ML-HSE predicts that the (001) surface of Ba5Bi4 (Cmce) (from the bulk band edges) has an IP of 2.48 eV. ML-r²SCAN gives Ni₄PtZn₅ (No. 123) an incompressibility of 175 GPa. ML-GGA-PBEsol predicts that Ba2Sc8Ni7Sb8S2 (P-4m2) has an incompressibility of 88 GPa. ML-PBEsol+SOC gives Re₃N (No. 187) an electrical resistivity at 300 K of 14.2 μΩ cm. ML-r2SCAN+U predicts that a (102̄)-oriented surface of Mn₃(PO₄)₂ (manganese(II) phosphate) (No. 14) (from the bulk band edges) has an IP of 6.66 eV. ML-r2SCAN+rVV10 predicts that Cs3TlRe4Te10 (R3) (temperature: 300) has a mean κ_lat at 300 K with no phonon–isotope scattering (r2SCAN phonon BTE) of 0.240 W/m·K. ML-r2SCAN+rVV10 with HSE06 band edges predicts that P4132 Nb3Al2C(110) on I41/amd ZrSiO4(110) (remark: this method failed a lab check) has an n-SBH of 1.41 eV. ML-HSE06+SOC gives an Al₀.₁₈₇₅Ga₀.₈₁₂₅As₀.₀₆₂₅P₀.₉₃₇₅/AlGaAs (Al content 87.5%) heterostructure, strained to GaP (001) (remark: this method failed a lab check) a valence band offset (Al₀.₁₈₇₅Ga₀.₈₁₂₅As₀.₀₆₂₅P₀.₉₃₇₅ relative to Al₀.₈₇₅Ga₀.₁₂₅As) of -0.25 eV. ML-r2SCAN+rVV10 gives KRbSnSe3 (C2/m) a hole mass of 2.04 m_0. ML-r²SCAN predicts that LaCu₂Ag₃AsF₉ (110) (No. 6) has an electron work function of 4.84 eV. ML-r²SCAN predicts that Au in dilute solid solution in hcp osmium has a solution energy relative to the elemental solute of 2.22 eV. ML-r2SCAN+rVV10 gives cubic Cu(111) on cubic Sc₂O₃(110) (remark: this method failed a lab check) an interfacial work of separation of 1.07 J/m^2. ML-r2SCAN with hybrid band edges gives amorphous Ca0.9Hf0.1O1.1 on 4H-SiC (remark: a learned potential made the glass; this method failed a lab check) a conduction band offset (Ca₀.₉Hf₀.₁O₁.₁ relative to 4H-SiC) of -0.56 eV. ML-r2SCAN+rVV10 gives amorphous Si90Mg10 oxynitride with 43% N (remark: a learned potential made the glass) a Young's modulus of 146 GPa. ML-r2SCAN, quasi-harmonic to first order gives Hf₅TaO₁₂ (No. 12) a mean linear thermal expansion coefficient at 300 K from r2SCAN of 6.3 ppm/°C. ML-r²SCAN gives a neutral Se vacancy in PtRh₂Se₄ (No. 12) (Se-rich growth conditions) an E_form of 1.91 eV. an ML model of the study of a defect (r2SCAN+rVV10, against HSE06's band edges) gives Rh on Bi's site in Bi2Se3 (C2/c) (remark: further charges may be stable) an energy of formation of the defect with the Fermi energy at the gap centre, in the growth limit that favours it of 1.14 eV. ML-r2SCAN+rVV10 gives cubic NaCl(100) on tetragonal Ba₂ZrS₄(001) (remark: this method failed a lab check) an interfacial work of separation of 0.40 J/m^2. ML-r2SCAN+rVV10 gives the (11-1) surface of Cs3TaSb8 (C2) a specific surface energy of 0.19 J/m^2. ML-r²SCAN predicts that amorphous Fe₆₅Hf₃₀Ge₅ (remark: a learned potential made the glass) has a formation energy per atom of -0.03 eV per atom. ML-r2SCAN+rVV10 with HSE06 band edges gives the monoclinic Ni₃Sn₄(201̄)/rhombohedral RbLaS₂(0001) interface (remark: this method failed a lab check) an n-SBH of 3.04 eV. ML-r2SCAN+U predicts that CoAuO2 (R-3m) has an estimated Eg of 0.64 eV. ML-r²SCAN gives the amorphous SiO₂/HfO₂ interface modified by an oxide layer of 50 at.% Li and 50 at.% La on a cation basis (remark: a learned potential made the glass; this method failed a lab check; the HfO2 is largely crystalline) a threshold voltage shift ΔVth of -0.775 V. ML-r²SCAN predicts that largely disordered Be3Pt on amorphous Al2O3 (remark: a learned potential made the glass; this method failed a lab check) has an effective workfunction Φ_eff of 4.16 eV.